Surrogate-model predictions

compound & theory & remark & interfacial work of separation [J/m2] \\
\hline
Sr2NI(0001) covered by Ti5Si4(100) & ML-estimated r²SCAN+rVV10 & this method failed a lab check: work of separation & 0.8 \\
AuSn(10-10) covered by HfC(100) & ML-estimated r²SCAN+rVV10 & - & 1.1 \\
Pnma Nb2C(100) on P-6m2 ZrTe(11-20) & ML-estimated r²SCAN+rVV10 & - & 2.5 \\
R-3m Y2C(10-14) on C2/c Cu6Sn5(001) & ML-estimated r²SCAN+rVV10 & - & 2.3 \\
Pm-3m YPd3(111) on P42/mnm MoO2(101) & ML-estimated r²SCAN+rVV10 & - & 2.5 \\
Bi(0001) covered by TaNi2(110) & ML-estimated r²SCAN+rVV10 & - & 1.5 \\
P-31m Ta2N(10-10) on I4/mmm TiH2(101) & ML-estimated r²SCAN+rVV10 & - & 3.1 \\
Ca2SnO4(101) covered by LaBi(100) & ML-estimated r²SCAN+rVV10 & this method failed a lab check: work of separation & 0.9 \\
Fd-3m TiW(100) [bcc (100)] on Pm-3n V3Si(100) & ML-estimated r²SCAN+rVV10 & - & 4.9 \\
Pb2ZrTiO6(100) [perovskite (110)] covered by AlGaAs2(112) [zincblende (110)] & ML-estimated r²SCAN+rVV10 & - & 1.6 \\
NbSb2(10-1) covered by Pd7Se4(010) & ML-estimated r²SCAN+rVV10 & - & 1.6 \\
Pm-3m FeRh(110) on I4/mmm La2BiO2(103) & ML-estimated r²SCAN+rVV10 & - & 1.8 \\
Na(110)/KCl(110) & ML-estimated r²SCAN+rVV10 & this method failed a lab check: a work of adhesion's change between two substrates & 0.3 \\
Fm-3m NiSi2(111) on I-42d SiO2(101) & ML-estimated r²SCAN+rVV10 & this method failed a lab check: work of separation & 1.8 \\
MgO(100) covered by YPd3(111) & ML-estimated r²SCAN+rVV10 & this method failed a lab check: work of separation & 1.1 \\
AgAlTe2(110) covered by Ta5Si3(110) & ML-estimated r²SCAN+rVV10 & this method failed a lab check: work of separation & 2.2 \\
tetragonal GeO2(110) covered by NiSb(10-11) & ML-estimated r²SCAN+rVV10 & this method failed a lab check: work of separation & 1.1 \\
AlInAs2(100) [zincblende (110)] covered by ScPt(110) & ML-estimated r²SCAN+rVV10 & this method failed a lab check: work of separation & 1.9 \\
Cu(100) covered by Ag3Sn(021) & ML-estimated r²SCAN+rVV10 & - & 2.4 \\
P21/m Pt6Si5(001) on Im-3m Na(110) & ML-estimated r²SCAN+rVV10 & - & 1.8 \\
HfO2(001) (Pbca) covered by K2SnCl6(100) & ML-estimated r²SCAN+rVV10 & - & 0.5 \\
cubic GeTe(100) covered by ThNi2(0001) & ML-estimated r²SCAN+rVV10 & this method failed a lab check: work of separation & 2.8 \\
I41/amd Sn(100) on R-3 CaSnO3(01-12) & ML-estimated r²SCAN+rVV10 & this method failed a lab check: work of separation & 0.9 \\
Pnma PtSi(011) on Pnnm CrB4(100) & ML-estimated r²SCAN+rVV10 & - & 4 \\